Crystal  Space group  System  Functional  Remark  Result
MnTh3Si5  Fdd2  -  ML-r²SCAN  -  bulk modulus 105 GPa
HgLaFrSe3  Cmcm  Sb(Hg)  ML-HSE06  further charges may be stable  transition level above valence band (+1/0) 1.52 eV
CuNiMoO5  C2/c  -  ML-PBE0  -  electronic permittivity 4.61
amorphous Al46La30Si24 oxide  -  -  an ML model of a learned potential  -  density 3.96 g/cm³
junction between K0.5Na0.5TaO3 and LaAl0.5Lu0.5O3, coherently strained to (001)-oriented Ba0.5Pb0.5SnO3  -  -  an ML model of a dielectric-dependent hybrid+SOC  this method failed a lab check  electron barrier from the first layer into the second 2.84 eV
CuP4I  P2_1  -  ML-r²SCAN  -  energy of formation -0.11 eV per atom
Ru3V2Si  P-3m1  -  ML-r²SCAN  -  plasma frequency 2.35 eV
Pb3Sc4Hf2C4  Pmmm  -  ML-PBEsol  -  predicted band gap 0.00 eV